Machine-learning estimates, not calculations

Within estimated r2SCAN+rVV10, cubic YZn (110) deposited on AuCu3-type TmIn3 (100) is found to have a work of separation of 2.14 J/m^2.
Within estimated r2SCAN+rVV10, an Au (001) coating on LaAlO3 (10−14) (rhombohedral perovskite type) (remark: this method failed a lab check: a work of adhesion's change between two substrates) is found to have a work of separation of 0.9 J/m^2.
P21/m Pt6Si5(001) on Fd-3m LaNi2(100) was studied in estimated r2SCAN+rVV10, where its work of separation equals 3.5 J/m^2.
rhombohedral PtTe (0001) deposited on hexagonal Mg (0001) was studied in estimated r2SCAN+rVV10, where its work of separation equals 0.96 J/m^2.
tetragonal AlInP2 (100) [zincblende (110)] deposited on orthorhombic LaAsTe (001) was studied in estimated r2SCAN+rVV10, where its work of separation equals 0.68 J/m^2.
Within estimated r2SCAN+rVV10, an Au (001) coating on Ti-ended Ti5Si3 (0001) (Mn5Si3 type) (remark: this method has passed no lab check, and failed one on pairs that react) is found to have a work of separation of 3.66 J/m^2.
fcc Pt (110) deposited on orthorhombic Sr2Si (001) was studied in estimated r2SCAN+rVV10 (remark: this method failed a lab check: work of separation), where its work of separation equals 3.33 J/m^2.
hexagonal Y5Ge3 (0001) deposited on cubic VH2 (110) was studied in estimated r2SCAN+rVV10, where its work of separation equals 2.33 J/m^2.
tetragonal Pd4S (001) deposited on cubic TaN (100) was studied in estimated r2SCAN+rVV10, where its work of separation equals 2.95 J/m^2.
Within estimated r2SCAN+rVV10, hexagonal SrPd5 (10-10) deposited on tetragonal ScVO4 (110) (remark: this method failed a lab check: work of separation) is found to have a work of separation of 1.09 J/m^2.
hexagonal NbSe2 (0001) deposited on antiperovskite K3OI (110) was studied in estimated r2SCAN+rVV10 (remark: this method failed a lab check: work of separation), where its work of separation equals 0.41 J/m^2.
Within estimated r2SCAN+rVV10, cubic DyH2 (110) deposited on columbite MgNb2O6 (100) (remark: this method failed a lab check: work of separation) is found to have a work of separation of 1.62 J/m^2.
Within estimated r2SCAN+rVV10, hexagonal Ru (0001) deposited on tetragonal ZrS (001) is found to have a work of separation of 2.4 J/m^2.
Within estimated r2SCAN+rVV10, monoclinic NbAs2 (10-1) deposited on hexagonal BaAgP (10-10) (remark: this method failed a lab check: work of separation) is found to have a work of separation of 1.12 J/m^2.
Within estimated r2SCAN+rVV10, Im-3m Fe(110) on Pm-3n Mo3Ga(110) is found to have a work of separation of 5 J/m^2.
bcc V (111) deposited on hexagonal TaSi2 (0001) was studied in estimated r2SCAN+rVV10, where its work of separation equals 4.8 J/m^2.
hexagonal Ho (0001) deposited on rhombohedral Al4C3 (0001) was studied in estimated r2SCAN+rVV10 (remark: this method failed a lab check: work of separation), where its work of separation equals 1.82 J/m^2.
tetragonal CuAu (110) deposited on hexagonal InGaO3 (10-10) was studied in estimated r2SCAN+rVV10 (remark: this method failed a lab check: work of separation), where its work of separation equals 1.28 J/m^2.
Within estimated r2SCAN+rVV10, fcc Al (111) deposited on c-BN (111)B (remark: this method failed a lab check: work of separation) is found to have a work of separation of 3.13 J/m^2.
Within estimated r2SCAN+rVV10, α-V3S (110) deposited on rock-salt NdTe (100) is found to have a work of separation of 1.69 J/m^2.
C15 YRh2 (111) deposited on cubic Si (100) was studied in estimated r2SCAN+rVV10 (remark: this method failed a lab check: work of separation), where its work of separation equals 3.92 J/m^2.
Within estimated r2SCAN+rVV10, Pa-3 ZnSe2(100) on I-42d CuInTe2(001) is found to have a work of separation of 0.94 J/m^2.
fluorite-type PtIn2 (111) deposited on fcc Ni (100) was studied in estimated r2SCAN+rVV10, where its work of separation equals 2.58 J/m^2.
Within estimated r2SCAN+rVV10, a La (001) coating on Mo5Si3 (101) (W5Si3 type) (remark: this method has passed no lab check, and failed one on pairs that react) is found to have a work of separation of 3.29 J/m^2.